* KTa₀.₅Nb₀.₅O₃/NaSbO₃ heterojunction, strained to SrTiO₃ (001): an ML model of a dielectric-dependent hybrid+SOC (remark: this method failed a lab check) VBO (KTa₀.₅Nb₀.₅O₃ − NaSbO₃) 0.65 eV